Machine-learning estimates, not calculations

We ran ML-estimated hybrid DFT (HSE06) on the Cl-Hf pair (Cl(i)–Hf(Al)) in AlN (aluminum nitride) and found that its pairing energy (Fermi energy at mid-gap, positive = bound) is 0.47 eV.

We ran estimated hybrid DFT (HSE06) on Cl on P's site next to O on P's site in zinc-blende InP (space group F-43m) and found that its pairing energy (Fermi energy at mid-gap, positive = bound) is -0.24 eV.

When S on P's site next to interstitial C in zinc-blende GaP (space group F-43m) is calculated with ML-predicted hybrid DFT (HSE06), the pairing energy (Fermi energy at mid-gap, positive = bound) is 0.47 eV.

We ran ML-hybrid DFT (HSE06) on the K-Be pair (K(i)–Be(i)) in ZnO (zinc oxide) and found that its pairing energy (neutral defects, positive = bound) is -0.82 eV.